Estimates for ideal, clean interfaces

Cu2GeTe3(010) [Imm2] covered by TiB(001) [Pnma] by ML-predicted r2SCAN+rVV10 -> interfacial work of separation 2.57 J/m^2
CaCl2(100) [Pnnm] covered by Sc3InN(100) [Pm-3m] by ML-predicted r2SCAN+rVV10 (remark: this method failed a lab check: work of separation) -> interfacial work of separation 0.49 J/m^2
PdHg(101) [P4/mmm] covered by V3Sn(100) [Pm-3n] by ML-predicted r2SCAN+rVV10 -> interfacial work of separation 2.49 J/m^2
AgMg(110)/LaOCl(001) by ML-predicted r2SCAN+rVV10 (remark: this method failed a lab check: a work of adhesion's change between two substrates) -> interfacial work of separation 0.34 J/m^2
Pd3Sn(110) [Pm-3m] covered by Al(100) [Fm-3m] by ML-predicted r2SCAN+rVV10 -> interfacial work of separation 3.96 J/m^2
Ir(001) on Ti-ended Ti3AlC2(0001) (312 MAX structure) by ML-predicted r2SCAN+rVV10 (remark: this method has passed no lab check, and failed one on pairs that react) -> interfacial work of separation 6.77 J/m^2
P-6m2 WC(10-10) on P-43n Ag3PO4(110) by ML-predicted r2SCAN+rVV10 (remark: this method failed a lab check: work of separation) -> interfacial work of separation 1.51 J/m^2
I4/mcm Ta2Ni(110) on P63/mmc WS2(0001) by ML-predicted r2SCAN+rVV10 (remark: this method failed a lab check: work of separation) -> interfacial work of separation 1.62 J/m^2